Learned estimates of DFT results for possibly hypothetical materials:

When Lu₃ZnIr₂Ag₃ (P6̄2m) is calculated with ML-r²SCAN, the ε″ (interband, 1 eV) is 41.6. We ran ML-r²SCANh on Se₂MoO₆ (P3̄1m) and found that its energetic preference for ferromagnetism over the lowest-lying alternative ordering is -5 meV per magnetic atom.